Values estimated by a neural network for possibly hypothetical materials (not simulated directly):

La<sub>3</sub>Co<sub>3</sub>As<sub>2</sub>Pt (P-31m, No. 162) / ML-r2SCAN+rVV10 / predicted band gap 0.0 eV
amorphous B49Si42Al9 oxynitride with 48% N / ML-r2SCAN+rVV10 (remark: a learned potential made the glass) / density 2.3 g/cm³
Ni3Ge7 (Im-3m), (110) surface / ML-r2SCAN+rVV10 / work function 4.6 eV
Y6Sn3AsRhS13 (P-1), neutral S vacancy, S-rich / ML-r2SCAN / formation energy 2.6 eV
RhZn (Pnma, No. 62) / ML-r2SCAN, quasi-harmonic to first order / mean linear thermal expansion at 300 K by r2SCAN 11 10⁻⁶/K
Hf<sub>6</sub>TaNb<sub>2</sub>Cr<sub>2</sub>MoC<sub>12</sub> (R-3m, No. 166), (0001) surface plane / ML-PBEsol / surface energy 2.4 J/m2
Ta<sub>2</sub>W<sub>5</sub> (R-3m, No. 166), (20-25) surface plane / ML-LDA / work function 4.5 eV
HoRh(111) (Pm-3m) on a BiSe<sub>2</sub>(100) (C2/m) substrate / ML-r2SCAN+rVV10 with HSE06 band edges (remark: this method failed a lab check; 4f levels left out) / electron barrier 0.4 eV
YZn/AlGaN<sub>2</sub>(0001) interface / ML-r2SCAN with HSE06 band edges (remark: this method failed a lab check) / electron barrier 1.1 eV
Sr<sub>3</sub>As<sub>8</sub>Te<sub>3</sub> (Pmn2<sub>1</sub>, No. 31) / ML-HSE06 / predicted band gap 1.0 eV
junction between Ag<sub>0.5</sub>K<sub>0.5</sub>SbO<sub>3</sub> and Bi<sub>0.5</sub>La<sub>0.5</sub>ScO<sub>3</sub> on SrTiO<sub>3</sub>(001) / an ML model of a dielectric-dependent hybrid + spin-orbit coupling (remark: this method failed a lab check) / hole barrier from the first layer into the second -0.5 eV
TiO<sub>2</sub> (P2<sub>1</sub>/c, No. 14), vanadium at the Ti position / ML-HSE06 (remark: further charges may be stable) / transition level above valence band (0/-1) 2.3 eV